# Output of a DFT surrogate for known or invented materials

compound, symmetry, case, theory, remark, result
Ca3Ge2As4, "P2_1/c, monoclinic", substitutional silicon impurity at the arsenic site, ML-HSE, further charges may be stable, (0/-1) thermodynamic transition level below the conduction band edge 0.98 eV
Si2S3, "R3, rhombohedral", -, ML-vdW-DF-cx, -, atomic volume 24.6 Å³/atom
Nd2(SO4)3, P-421m, -, ML-r2SCAN + SOC, -, spin-splitting parameter α of the conduction band 0.0497 eV Å
Pd11AgSn2Te4, P4mm, -, ML-r²SCAN, -, interband ε_2 at 1.5 eV 30.0
HfSc10Ti6AlGe9N, P4/nmm, -, ML-r²SCAN, -, reflectivity (633 nm) 48.3 %
Ba2IClF2, "P4mm, tetragonal", -, ML-r2SCAN+rVV10 shifted to the HSE06 gap, -, "E_onset (direct absorption, α = 10/μm) 6.64 eV"
IrMnCaO6, "P-31c, trigonal", -, ML-r²SCAN, -, Curie-Weiss temperature θ_CW -532 K
Ga2CaLi, "Cmcm, orthorhombic", -, ML-r²SCAN, -, T_lum (film thickness 10 nm) 22.4 %